Values estimated by a neural network for possibly hypothetical materials

crystal	space group	functional	birefringence
tetragonal W$_{2}$IrCa$_{4}$NaSe$_{12}$	P4/mmm, tetragonal	ML-r2SCAN+U, of the electrons alone, at long wavelengths	0.182
monoclinic ZrBaGeO$_{5}$	C2/c, monoclinic	ML-HSE06 hybrid DFT	0.086